OsMoS4 in P-3m1, native S interstitial (S(i)), growth conditions most conducive to defect formation; ML-r2SCAN+rVV10 with HSE06 band edges (remark: further charges may be stable); formation energy ΔE_f with the Fermi level at the center of the bandgap 3.0 eV
Y2Zn3 in Cmcm; ML-r2SCAN; predicted VBM–CBM gap 0.0 eV